| Compound | Space group | Functional | Room-temperature resistivity [micro-ohm cm] |
|---|---|---|---|
| La2SbS | P-3m1 | ML-r²SCAN | 44 |
| Rh₃Y₂Sb₅ | Cmc2₁ | ML-PBEsol | 87 |
| Ag₃GaV₈AlGe₃ | R3̄m | ML-PBEsol | 88 |
| Ga₃Ti₄Y₂C₃ | C2/c | ML-r²SCAN | 52 |
| GdMn2Ge2 | I4/mmm | ML-PBEsol | 74 |
| AlRh₂Nd₂ | Fdd2 | ML-PBEsol + SOC | 167 |
| La3GaGe | Pmmn | ML-r²SCAN | 188 |
| BiLa₆Pd₅ | I4mm | ML-r²SCAN | 84 |